Estimated by a model fitted to DFT

ML-predicted r²SCAN gives the tungsten–vacancy pair moving on the ruthenium sublattice in Ru a migration barrier of 2.43 eV.
surrogate r²SCAN gives interstitial hydrogen diffusion in rhombohedral LaAlO3 (space group R-3c) (singly negative) a migration barrier of 0.93 eV.